Task: estimate the ML-HSE06 result for orthorhombic MnP2 (manganese diphosphide) [Pnnm].
Answer: estimated band gap 0.00 eV

Q: What does ML-HSE06 give for trigonal YBiWO6 [P-31c]?
A: The estimated band gap is 2.61 eV.